Properties predicted by machine learning for real and hypothetical materials (not calculations):

We ran an ML model of a learned potential on amorphous Ge–Si–O–N (23 at.% Ge, 12.9 at.% Si, 48.7 at.% O and 15.4 at.% N) and found that its density is 3.3 g/cm³.
We ran ML-r²SCAN+rVV10 on the (150) orthorhombic ScOs2SiP surface (space group No. 63) and found that its work function is 4.5 eV.
When the junction between InAs and In0.6875Al0.125Ga0.1875As on InP(110) is calculated with ML-HSE06+SOC (remark: this method failed a lab check), the hole barrier from the first layer into the second is 0.2 eV.
We ran ML-r²SCAN on glassy SrBOx (Sr:B = 95:5) (remark: a learned potential made the glass) and found that its static dielectric constant is 13.
When orthorhombic SrRh3BAs (space group No. 63) is calculated with ML-r²SCAN, the shear modulus is 62 GPa.
When orthorhombic CaMgFe2O5 (space group No. 63) is calculated with ML-r²SCAN+U, the shear modulus is 90 GPa.
When the P_Ge defect in tetragonal Ge3N4 (trigermanium tetranitride) (space group No. 121) (under the most favorable growth conditions for the defect) is calculated with ML-r²SCAN with HSE06 band edges (remark: further charges may be stable), the formation energy with Fermi level in mid gap is -0.1 eV.
When BaHg2F6 (space group P-31m) is calculated with ML-r²SCAN (remark: without LO-TO splitting), the highest zone-center phonon is 377 cm⁻¹.
When orthorhombic ZrRhAl2 (space group No. 65) is calculated with ML-r²SCAN, the bulk modulus is 141 GPa.
We ran ML-r²SCAN on a largely disordered Ni3Sr electrode on a-ZrO2 (remark: a learned potential made the glass; this method failed a lab check) and found that its effective work function is 3.6 eV.
When rhombohedral Ba4NpS6 (space group No. 167) is calculated with ML-HSE06, the predicted band gap is 2.7 eV.
When the Be_Al defect in rhombohedral Al4SiCN4 (space group No. 160) is calculated with an ML model of the study of a defect (r²SCAN, against HSE06's band edges) (remark: further charges may be stable), the defect's formation energy in mid-gap, under the growth that favours it is 1.2 eV.
We ran ML-r²SCAN on the (001) tetragonal Pt6IrZn surface (space group No. 123) and found that its work function is 4.9 eV.
When monoclinic AgZn2GaSe4 (space group No. 8) is calculated with ML-r²SCAN+rVV10, the mean lattice thermal conductivity with one isotope of each element at 300 K by the Boltzmann equation in r2SCAN is 1.7 W/(m K).
When tetragonal Ge2Si2OS7 (space group No. 88) (temperature: 300) is calculated with ML-r²SCAN, the mean lattice thermal conductivity with one isotope of each element at 300 K by the Boltzmann equation in r2SCAN is 1.4 W/(m K).
We ran ML-r²SCAN on Pd solute in Ti at 900 K and found that its free energy of segregation to grain boundaries is -0.3 eV.
We ran ML-r²SCAN+rVV10 with HSE06 band edges on I4/mcm Ta2B(001) on P63/m Si3N4(10-10) (remark: this method failed a lab check) and found that its electron barrier is 3.2 eV.
We ran ML-HSE06 on amorphous Sr31Si26Al22Sc21 oxide (remark: a learned potential made the glass) and found that its predicted gap with tail states is 5.3 eV.
When a film of BiInO3(010) on Ag2GeS3(010) is calculated with ML-r²SCAN+rVV10 with HSE06 band edges, the valence offset (film less substrate) is -1.3 eV.
We ran ML-r²SCAN on rhombohedral GaPH (space group No. 160) and found that its formation energy is -0.2 eV per atom.
We ran ML-r²SCAN on amorphous La31Si6.2Y1.6O61.2 (remark: a learned potential made the glass) and found that its predicted gap with tail states is 4.0 eV.
We ran ML-r²SCAN on Ca3Mg3Te2O12 (space group Ia-3d) and found that its electron effective mass is 0.5 electron masses.
When Ca3SiO(001) contacted by CoGa3(001) is calculated with ML-r²SCAN+rVV10 with HSE06 band edges (remark: this method failed a lab check), the electron barrier is 0.8 eV.
When monoclinic Li2ZnSiO4 (lithium zinc orthosilicate) (space group No. 7) is calculated with ML-r²SCAN, the mean lattice thermal conductivity with one isotope of each element at 300 K by the Boltzmann equation in r2SCAN is 13 W/(m K).